Estimates for ideal, clean interfaces

ML-r2SCAN+rVV10 run on I4_1md NbP (103) deposited on I4/mmm In (101) finished: work of separation = 1.43 J/m²
ML-r2SCAN+rVV10 run on Li (110) deposited on ScPO4 (100) (remark: this method failed a lab check: a work of adhesion's change between two substrates) finished: work of separation = 1.09 J/m²
ML-r2SCAN+rVV10 run on I4/mcm Mo2B(211) on Pm-3m BaZrO3(110) (remark: this method failed a lab check: work of separation) finished: work of separation = 1.83 J/m²
ML-r2SCAN+rVV10 run on Pm-3m Ti3InN(110) on Pm-3m ScAl3(100) finished: work of separation = 3.22 J/m²